Estimated by a model fitted to DFT

ML-estimated r²SCAN+rVV10 predicts that La₂O₂S (0001) [P3̄m1] with a HfO₂ (111) [Fm3̄m] overlayer has a W_sep of 1 J/m^2.

ML-estimated r²SCAN+rVV10 gives Ta₅B₆ (010) [Cmmm] with a TiAl (001) [P4/mmm] overlayer a W_sep of 5.9 J/m^2.

ML-estimated r²SCAN+rVV10 predicts that YbHg (110) [Pm3̄m] with a TaN (100) [Fm3̄m] overlayer has a W_sep of 1.8 J/m^2.

ML-estimated r²SCAN+rVV10 predicts that CoGa (110) [Pm3̄m] with a Ta₂N (112̄1̄) [P3̄1m] overlayer has a W_sep of 3.5 J/m^2.

ML-estimated r²SCAN+rVV10 gives HfSiS (001) [P4/nmm] with a VN (100) [Fm3̄m] overlayer a W_sep of 0.6 J/m^2.

ML-estimated r²SCAN+rVV10 predicts that P42/n Hf3Ge(100) on P63/mmc AlTi4N3(0001) has a W_sep of 3.8 J/m^2.

ML-estimated r²SCAN+rVV10 predicts that PrCd (100) [Pm3̄m] with a Nb₅Se₄ (110) [I4/m] overlayer has a W_sep of 1.7 J/m^2.

ML-estimated r²SCAN+rVV10 gives ZrO₂ (100) [P4₂/nmc] with a CsS (101) [Immm] overlayer a W_sep of 0.9 J/m^2.